| crystal | theory | remark | hole barrier from the first layer into the second [eV] |
|---|---|---|---|
| interface of β-(AlxGa1−x)2O3 (x = 0.75) with β-(AlxGa1−x)2O3 (x = 0.625) on β-AlIn0.25Ga0.75O3(−201) | an ML model of a dielectric-dependent hybrid + spin-orbit coupling | this method failed a lab check | -0.09 |
| β-Al0.5Ga1.5O3/β-In0.5Ga1.5O3 on β-AlGaO3(001) | an ML model of a dielectric-dependent hybrid + spin-orbit coupling | this method failed a lab check | -0.20 |